Compound & Symmetry & Theory & Formation energy [eV/atom] \\
\hline
K$_{2}$Hf$_{4}$SnSe$_{2}$S$_{11}$ & P$\bar{1}$ & ML-r²SCAN+rVV10 & -1.42 \\
Cs$_{2}$YAgTe$_{5}$ & C2/c & ML-r²SCAN+rVV10 & -1.02 \\